Nb3Au on AlGaN2(000-1) by ML-r²SCAN => specific interfacial energy 0.59 J/m²
Tl on AlGaSb2(110) by ML-r²SCAN => specific interfacial energy 0.51 J/m²
VB2/AlGaN2(000-1) stack by ML-r²SCAN => specific interfacial energy 1.48 J/m²
Ag3Sb/AlGaAs2(110) stack by ML-r²SCAN => specific interfacial energy 0.73 J/m²
OsO2/3C-SiC(110) stack by ML-r²SCAN => specific interfacial energy -3.21 J/m²
Er/InGaP2(110) stack by ML-r²SCAN => specific interfacial energy -3.59 J/m²
Pd/Si(001) stack, with interfacial Se by ML-r²SCAN => specific interfacial energy -3.44 J/m²
PtGa2/Si(111) stack, with interfacial O by ML-r²SCAN => specific interfacial energy -0.54 J/m²